Estimates, from a fitted model

For each compound: ML-estimated electrical resistivity ρ [μΩ cm]; ML-estimated Debye temperature [K]; ML-estimated coefficient of thermal conductivity [W/m·K]
Ir2Pb4O: 190 146 3.81
LuCo2B2O: 65 453 12.8
Ti4SmSi3: 69 500 11.8
DyPd2O2: 41 287 18.7
Sr5Mn2Si7: 190 348 2.06
TePd5: 48 209 16.2
SiPPt5: 53 234 15.3
Gd7Ti2CoS7: 190 286 1.80
Co2ReGe: 52 317 20.6
DyMn2Ge2: 120 335 4.53
AgTiSe2: 260 207 0.72
BiPb: 39 109 19.7
Ni2MgAl: 8 423 98
NdCoAsS: 220 316 5.6
AlMo2N (P6_3/mmc, #194): 67 488 20.2
CCeNi3: 90 297 5.3